Estimates, from a fitted model

For each compound: ML-estimated lattice constant c [ångströms]; ML-estimated atomic volume [Å³]; ML-estimated Debye temperature [kelvin]; ML-estimated thermal conductivity [W/(m K)]
VCsF₃ (P6₃/mmc): 7.33 17.0 290 1.59
NiMg₅Se (P4/mmm): 7.44 20 370 33.5
LaGeMo₂P₂ (P4/mmm): 7.02 18.1 390 8.3
Ti₂N₀.₇As₀.₃C (P6₃/mmc): 15.12 11.0 740 19.4
Ti₀.₇₁Zr₀.₂₉B₂ (P6/mmm): 4.176 9.0 1100 98
PrMnSi₀.₇₉Sn₀.₂₁ (P4/nmm): 8.11 21 290 2.39
Pt₂Co₃ (P4/mmm): 6.60 12.8 340 68
indium(III) arsenate (InAsO₄) (P3₁21): 9.85 13.6 330 7.3
LaSiSb₂F (P6₃/mcm): 9.05 25 230 1.92
Zr₃CoCuMgO₉ (R3̄): 14.72 11.2 510 2.86
Rh₂SmGe₂ (I4/mmm): 10.52 17.6 320 18.4